Machine-learning estimates, not calculations

Calculations on vacancy-assisted Mn on Ti sites (with V_Ti) in Ti (space group P63/mmc) (hcp) with ML-r2SCAN yield a diffusion barrier of 0.71 eV.
With ML-predicted HSE06, we obtain for Br in interstitial configuration carrying total charge +1 in Y3Al5O12 (garnet) an energy barrier for diffusion (excluding formation) of 1.14 eV.
Calculations on interstitial O diffusion in Al (space group Fm-3m) (fcc) with surrogate r2SCAN yield a migration barrier of 0.85 eV.
With ML-estimated r2SCAN, we obtain for mobile interstitial Cr in the +3 charge state in Si3N4 (β-phase) an activation energy for migration of 0.61 eV.
Calculations on As on the O site paired with a O vacancy, q = -1 in ZrSiO4 (space group I41/amd) (zircon-type) with ML-r2SCAN yield a rate-limiting migration barrier of 3.78 eV.
Calculations on substitutional In on the Nb sublattice diffusing with a Nb vacancy in Nb (bcc) with ML-estimated r2SCAN yield a hopping barrier for long-range diffusion of 1.02 eV.
Calculations on Cl(P) diffusing via V(P) in charge state +3 in zinc-blende InP with ML-r2SCAN yield a migration barrier of 2.22 eV.
Calculations on Zr_int(+4) in zinc-blende GaAs with estimated r2SCAN yield a long-range migration barrier of 2.19 eV.
With ML-r2SCAN, we obtain for Cl_O with a neighbouring V_O carrying total charge +1 in anatase TiO2 an activation energy for migration of 2.64 eV.
Calculations on P interstitial carrying total charge +1 in AlAs (space group F-43m) (zinc-blende) with surrogate r2SCAN yield a migration barrier of 0.96 eV.
With estimated r2SCAN, we obtain for interstitially diffusing Y with charge +3 in GaP (space group F-43m) (zinc-blende) an activation energy for migration of 1.7 eV.
Calculations on the Zr_Si–V_Si complex carrying total charge 0 in Si (space group Fd-3m) (diamond-cubic) with ML-predicted HSE06 yield an energy barrier for diffusion (excluding formation) of 2.32 eV.
Calculations on the 0 state of interstitial Fe in HfZrO4 (space group Pc) (ordered ferroelectric) with ML-predicted HSE06 yield a migration barrier of 1.56 eV.
Calculations on S_int^+2 in GaN (space group P63mc) (wurtzite) with ML-estimated HSE06 yield a migration barrier of 1.41 eV.
With surrogate r2SCAN, we obtain for mobile interstitial Pt carrying total charge +2 in GaSb (space group F-43m) (zinc-blende) a migration energy of 0.77 eV.
Calculations on interstitially diffusing Te in the 0 charge state in BAs (zinc-blende) with ML-predicted HSE06 yield an activation energy for migration of 1.89 eV.